README: all listed values are machine-learned estimates of what the stated method would give and should not be cited as calculations or measurements. Some random noise has been added.

With ML-estimated r²SCAN+rVV10, the film-substrate work of separation (including relaxation, with the impurity remaining on the surface where it is more stable) for Pb(001) on NiSi(111) with F impurities at 4.4e14 cm⁻² where the two meet (remark: this method has passed no lab check, and failed one on pairs that react) is 1.0 J/m^2.
Within ML-estimated r²SCAN+rVV10, the work of adhesion (energy per area to part the interface into relaxed surfaces, leaving the impurity where the energy is lower) for the In(101)/baddeleyite-structured ZrO2(001) interface after the addition of B at a dose of 4.5e14 cm^-2 (remark: this method failed a lab check: a work of adhesion's change between two substrates) comes to about 0.51 J/m^2.
In the case of a Fe–Hf defect pair (Fe_Si–Hf_i) in zinc-blende SiGe (atomically ordered alloy), the binding energy of the complex (neutral pair from neutral constituents, positive = bound) from ML-estimated DFT-HSE06 is about 2.5 eV.
The ML-estimated DFT-HSE06 result for the binding energy (energy released on pairing) for neutral pair from neutral constituents of a defect pair of S on the O site and an O monovacancy in anatase TiO2 (I41/amd) is about 0.3 eV.
Property: binding energy (positive if they attract) (between neutral defects); system: interstitial Co next to interstitial O in zinc-blende SiGe (F-43m, an ordered alloy); ML-estimated DFT-HSE06 value: 0.6 eV.
The binding energy of the complex (energy cost of separating the pair) for neutral pair from neutral constituents obtained with ML-estimated DFT-HSE06 for a Mn–Be defect pair (Mn_{i}–Be_{Ge}) in zinc-blende Si0.5Ge0.5 (ordered alloy structure) is 2.3 eV.
In the case of Ge at a site normally held by Te next to an extra N atom on the monolayer in monolayer MoTe2, the pair stabilization energy (energy saved by combining two neutral defects into a neutral complex) from ML-estimated DFT-HSE06 is 0.43 eV.
Modelling an interface holding 4.2 atoms/nm² of F between Ir(001) and ZrSiO4(100) (remark: not checked against measurements) with ML-estimated DFT-r2SCAN, one finds that the work of separation (relaxed, with the impurity staying on whichever surface gives the lower energy) is 0.7 J/m^2.
Turning to carbon-site oxygen paired with carbon-site tellurium (O_C–Te_C) in 4H-silicon carbide, the ML-estimated DFT-HSE06 binding energy for neutral defects (positive means attraction) amounts to about 1.7 eV.
Within the ML-estimated r²SCAN+rVV10 approximation, the relaxed work of adhesion for a film of In(101) on HfN(001) with Cl at 0.58 monolayer coverage at the interface (remark: this method has passed no lab check, and failed one on pairs that react) takes the value 0.6 J/m^2.
System: a substitutional Co impurity at the Si site adjacent to a substitutional La impurity at the Ge site in zinc-blende Si0.5Ge0.5 (ordered alloy phase); functional: ML-estimated DFT-HSE06; binding energy (positive if they attract) (between neutral defects): 2.0 eV.
For reference, the ML-estimated DFT-HSE06 binding energy Eb (> 0 is attractive) for neutral defects for the Mg_La-Pd_Al complex in rhombohedral lanthanum aluminium oxide is about 1.01 eV.
